Provenance: each value below was estimated by a machine-learned model emulating the named method, and none was calculated or measured. Some random noise has been added.

For the nearest-neighbour pair of one F atom in an interstitial position and the B_i defect in rutile TiO2, the binding energy (energy released when two neutral defects form a neutral pair) expected from ML-HSE06 is 4.0 eV.
In ML-HSE06, the binding energy (neutral pair relative to its separate neutral parts, positive if bound) associated with the C interstitial immediately neighbouring Ag at an interstitial site in fluorite CeO2 is about 1.9 eV.
The ML-HSE06 pair stabilization energy (energy saved by combining two neutral defects into a neutral complex) for the nearest-neighbour configuration of Be at a site normally held by Zn and the Co_Zn substitutional defect in ZnO (P63mc) is 1.30 eV.
The ML-HSE06 result for the defect-defect binding energy of the nearest-neighbour configuration of Ni on the B sublattice and the Si_N substitutional defect in bulk hexagonal BN (remark: all defects neutral) is about 4.2 eV.
We report the ML-HSE06 binding energy (energy released when two neutral defects form a neutral pair) for the Cr_i defect and a single C interstitial in adjacent positions in the GaSb lattice as 3.4 eV.
When a defect pair in anatase TiO2 with Hf on the Ti sublattice next to an interstitial F atom is treated with ML-HSE06, the pair binding energy (neutral charge states, negative if unbound) is 1.4 eV.
System: the product of the Mo adatom falling into the S vacancy in monolayer MoS2; functional: ML-HSE06; neutral binding energy (referenced to the two isolated neutral defects, positive if pairing is favoured): about 1.9 eV.
The ML-HSE06 prediction for the binding energy (neutral pair relative to its separate neutral parts, positive if bound) of a defect pair in In0.5Ga0.5As, with In and Ga in alternate (001) planes (the real alloy is mostly random) with Pt at an interstitial site next to Sb substituting for As is 0.2 eV.
For the defect-pair binding energy (all species neutral, positive for attraction) of the 1NN complex of interstitial Ta with the Au_i defect in monoclinic HfO2, ML-HSE06 yields about 2.7 eV.
